Surrogate-model predictions

Formula, Functional, Remark, Result
Ru(0001)/Bi2O3(010) interface, surrogate r2SCAN+rVV10, this method failed a lab check: a work of adhesion's change between two substrates, separation work 1.17 J m-2
cubic AuZn(111)/orthorhombic YGe(010) junction, surrogate r2SCAN+rVV10, -, ideal work of separation (W_sep) 2.38 J m-2
I41/amd MoB(001) on Fm-3m CsH(110), surrogate r2SCAN+rVV10, this method failed a lab check: work of separation, ideal work of separation (W_sep) 0.85 J m-2
rock-salt GdSb(100)/cubic LaMg(100) junction, surrogate r2SCAN+rVV10, -, ideal work of separation (W_sep) 1.88 J m-2
cubic CoGa(111)/cubic InP(111)A junction, surrogate r2SCAN+rVV10, this method failed a lab check: work of separation, ideal work of separation (W_sep) 2.94 J m-2
I4/mmm Hf3Te2(001) on P63/mmc V2GaC(0001), surrogate r2SCAN+rVV10, -, ideal work of separation (W_sep) 2.08 J m-2
cubic NiAl(110)/MAX-phase Ti2GaN(0001) junction, surrogate r2SCAN+rVV10, -, ideal work of separation (W_sep) 4.4 J m-2
cubic ScAuSn(110)/monoclinic PbTi3O7(100) junction, surrogate r2SCAN+rVV10, -, ideal work of separation (W_sep) 0.96 J m-2